Rough figures, taken from calculations and perturbed at random

4H-SiC, C<sub>Si</sub>–N<sub>i</sub> by approximate HSE06 (remark: C_Si–N_i(0) can rearrange into a lower defect; C_Si–N_i(-1) can rearrange into a lower defect; C_Si–N_i can rearrange into a lower defect) => acceptor ionization energy (-/0) 2.16 eV
theta-Al<sub>2</sub>O<sub>3</sub>, Ga<sub>Al</sub>–V<sub>Al</sub> by approximate HSE06 (remark: Ga_Al–v_Al(-3) may not be converged) => ε(3-/2-) − E<sub>v</sub> 2.78 eV
hexagonal GaN, C<sub>N</sub>–Li<sub>Ga</sub> by approximate HSE06 (remark: C_N–Li_Ga can rearrange into a lower defect) => ε(2-/+) − E<sub>v</sub> 1.93 eV
monoclinic ZrO2 (P21/c), Ti on Zr's site next to interstitial F by approximate HSE06 (remark: Ti_Zr–F_i can rearrange into a lower defect) => ε(2-/-) − E<sub>v</sub> 4.02 eV
α-quartz SiO2 (P3221), Zr on Si's site next to a vacancy of O by approximate HSE06 (remark: Zr_Si–v_O(+2) may not be converged) => ε(0/2+) − E<sub>v</sub> 3.33 eV
c-In<sub>2</sub>O<sub>3</sub>, F<sub>i</sub>–F<sub>i</sub> by approximate HSE06 (remark: F_i–F_i(0) can rearrange into a lower defect; F_i–F_i can rearrange into a lower defect) => acceptor ionization energy (-/0) 0.97 eV
HfZrO4 (Pc), C on O's site next to C on O's site, an ordered alloy by approximate HSE06 (remark: a level of C_O–C_O may be missing) => ε(4-/2-) − E<sub>v</sub> 4.91 eV
m-HfO<sub>2</sub>, C<sub>O</sub>–In<sub>Hf</sub> by approximate HSE06 => ε(3-/0) − E<sub>v</sub> 3.35 eV